ML-r2SCAN+rVV10 with HSE06 band edges predicts that P-4m2 InGaAs2(100) [zincblende (110)] on F-43m LuNiSb(110) has a valence-band offset (InGaAs<sub>2</sub> minus LuNiSb) of -0.59 eV.
ML-r2SCAN+rVV10 with HSE06 band edges predicts that cubic SnTe(100) with a rhombohedral SbI<sub>3</sub>(10-11) overlayer has a valence-band offset (SbI<sub>3</sub> minus SnTe) of -2.00 eV.
ML-r2SCAN+rVV10 with HSE06 band edges predicts that P63mc BeO(11-20) on F-43m ZnSe(100) has a valence-band offset (BeO minus ZnSe) of -3.53 eV.
ML-r2SCAN+rVV10 with HSE06 band edges gives trigonal CaMg<sub>2</sub>N<sub>2</sub>(0001) with a hexagonal MoS<sub>2</sub>(0001) overlayer a valence-band offset (MoS<sub>2</sub> minus CaMg<sub>2</sub>N<sub>2</sub>) of -0.66 eV.
ML-r2SCAN+rVV10 with HSE06 band edges gives orthorhombic Sc<sub>2</sub>S<sub>3</sub>(001) with a tetragonal HfO<sub>2</sub>(001) overlayer, lattice match 2 a valence-band offset (HfO<sub>2</sub> minus Sc<sub>2</sub>S<sub>3</sub>) of -2.64 eV.
ML-r2SCAN+rVV10 with HSE06 band edges predicts that hexagonal CaP(10-10) with a monoclinic Y<sub>2</sub>Si<sub>2</sub>O<sub>7</sub>(110) overlayer has a valence-band offset (Y<sub>2</sub>Si<sub>2</sub>O<sub>7</sub> minus CaP) of -4.53 eV.
ML-r2SCAN+rVV10 with HSE06 band edges gives tetragonal LuPO<sub>4</sub>(100) with an orthorhombic SrSnO<sub>3</sub>(001) overlayer a valence-band offset (SrSnO<sub>3</sub> minus LuPO<sub>4</sub>) of 0.38 eV.
ML-r2SCAN+rVV10 with HSE06 band edges predicts that tetragonal MnF<sub>2</sub>(110) with a cubic InP(111)A overlayer has a valence-band offset (InP minus MnF<sub>2</sub>) of 1.65 eV.
ML-r2SCAN+rVV10 with HSE06 band edges gives Imma Zn2SnO4(001) [spinel (100)] on Pmn21 Te2SO7(010) a valence-band offset (Zn<sub>2</sub>SnO<sub>4</sub> minus Te<sub>2</sub>SO<sub>7</sub>) of 2.74 eV.
ML-r2SCAN+rVV10 with HSE06 band edges gives P63/mmc InSe(0001) on Pnma PbBr2(001) a valence-band offset (InSe minus PbBr<sub>2</sub>) of 1.14 eV.
ML-r2SCAN+rVV10 with HSE06 band edges gives tetragonal BPO<sub>4</sub>(100) with a cubic Li<sub>2</sub>Se(110) overlayer a valence-band offset (Li<sub>2</sub>Se minus BPO<sub>4</sub>) of 5.67 eV.
ML-r2SCAN+rVV10 with HSE06 band edges gives C2/c Nb2O5(100) on F-43m GaAs(110) a valence-band offset (Nb<sub>2</sub>O<sub>5</sub> minus GaAs) of -3.44 eV.
ML-r2SCAN+rVV10 with HSE06 band edges gives Pnnm FeAs2(101) on Fm-3m HfO2(111) a valence-band offset (FeAs<sub>2</sub> minus HfO<sub>2</sub>) of 2.97 eV.
ML-r2SCAN+rVV10 with HSE06 band edges predicts that monoclinic MgGeO<sub>3</sub>(110) with a cubic MgS(100) overlayer has a valence-band offset (MgS minus MgGeO<sub>3</sub>) of 2.16 eV.
ML-r2SCAN+rVV10 with HSE06 band edges predicts that monoclinic ScNbO<sub>4</sub>(110) with a cubic BP(100) overlayer, lattice match 2 has a valence-band offset (BP minus ScNbO<sub>4</sub>) of 3.80 eV.
ML-r2SCAN+rVV10 with HSE06 band edges gives P3221 SiO2(10-10) on Pbcn BiVO4(010) a valence-band offset (SiO<sub>2</sub> minus BiVO<sub>4</sub>) of -1.25 eV.